Estimated by a model fitted to DFT

ML-r²SCAN+rVV10 predicts that D019 Ti$_{3}$Al(10$\bar{1}$0)/face-centered cubic Pt(100) has a work of separation of 6.34 J/m². ML-r²SCAN+rVV10 gives tetragonal CdSnP$_{2}$(100)/cubic PbS(100) a work of separation of 0.4 J/m². ML-r²SCAN+rVV10 gives orthorhombic Cu$_{3}$Ge(001)/cubic Li$_{2}$S(111) (remark: this method failed a lab check: work of separation) a work of separation of 0.63 J/m². ML-r²SCAN+rVV10 gives cubic ScAl$_{3}$(110)/C15 PrPt$_{2}$(100) a work of separation of 3.31 J/m². ML-r²SCAN+rVV10 gives cubic Ir(100)/orthorhombic CaBr$_{2}$(100) (remark: this method failed a lab check: work of separation) a work of separation of 0.86 J/m². ML-r²SCAN+rVV10 predicts that cubic YSe(100)/cubic CoCr$_{2}$O$_{4}$(100) (remark: this method failed a lab check: work of separation) has a work of separation of 3.09 J/m². ML-r²SCAN+rVV10 predicts that cubic C(111)/matlockite-type PbBrF(001) has a work of separation of 0.2 J/m². ML-r²SCAN+rVV10 predicts that CrSi2-type TaGe$_{2}$(10$\bar{1}$0)/hexagonal Cr$_{2}$AlC(0001) has a work of separation of 4.13 J/m². ML-r²SCAN+rVV10 predicts that cubic YZn(110)/body-centered cubic Li(110) has a work of separation of 1.52 J/m². ML-r²SCAN+rVV10 predicts that body-centered tetragonal Pa(101)/tetragonal Mo$_{5}$Si$_{3}$(100) has a work of separation of 4.17 J/m². ML-r²SCAN+rVV10 gives La(111) bonded to Na$_{2}$O(111) (remark: this method failed a lab check: a work of adhesion's change between two substrates) a work of separation of 0.85 J/m². ML-r²SCAN+rVV10 predicts that orthorhombic RuB$_{2}$(110)/WC-type ZrTe(10$\bar{1}$0) has a work of separation of 1.02 J/m². ML-r²SCAN+rVV10 gives orthorhombic PdSe$_{2}$(001)/orthorhombic perovskite BaTiO$_{3}$(100) a work of separation of 0.68 J/m². ML-r²SCAN+rVV10 predicts that Fm-3m NdSb(100) on P21 HfZrO4(001) [ferroelectric hafnia (100)] (remark: this method failed a lab check: work of separation) has a work of separation of 1.05 J/m². ML-r²SCAN+rVV10 gives hexagonal Ti$_{2}$InN(0001)/orthorhombic CaBr$_{2}$(110) (remark: this method failed a lab check: work of separation) a work of separation of 0.87 J/m². ML-r²SCAN+rVV10 gives R-3 BaSnF6(01-12) on R-3 SbI3(10-11) a work of separation of 0.25 J/m². ML-r²SCAN+rVV10 predicts that Ir(001) on Sr-ended SrHfO3(010) (orthorhombic perovskite structure) (remark: this method failed a lab check: a work of adhesion's change between two substrates) has a work of separation of 1.32 J/m². ML-r²SCAN+rVV10 gives NaCl-type NaI(110)/orthorhombic LaScO$_{3}$(001) a work of separation of 0.5 J/m². ML-r²SCAN+rVV10 predicts that R-3m GaGeTe(0001) on Fm-3m K2Pt(111) has a work of separation of 0.27 J/m². ML-r²SCAN+rVV10 predicts that monoclinic InTaO$_{4}$(010)/Nowotny–Juza LiZnN(110) has a work of separation of 1.51 J/m². ML-r²SCAN+rVV10 gives NaCl-type HgPo(100)/tetragonal CoPt(101) a work of separation of 2.11 J/m². ML-r²SCAN+rVV10 predicts that FeSi-type PdGa(111)/trigonal InSiTe$_{3}$(0001) (remark: this method failed a lab check: work of separation) has a work of separation of 1.33 J/m². ML-r²SCAN+rVV10 predicts that I4/mmm Gd2BiO2(103) on P42/mnm IrO2(110) has a work of separation of 2.73 J/m². ML-r²SCAN+rVV10 predicts that tetragonal TiAl(110)/GdFeO3-type SrRuO$_{3}$(100) has a work of separation of 3.2 J/m².